A fitted model's guesses for possibly hypothetical materials (not simulated directly)

With ML-r2SCAN, we obtain for W5Cu2B4 (Immm) a modulus of rigidity (G) of 180 GPa.
Calculations on Dy2MnSi (P4/mmm) with ML-r2SCAN yield a modulus of rigidity (G) of 43.8 GPa.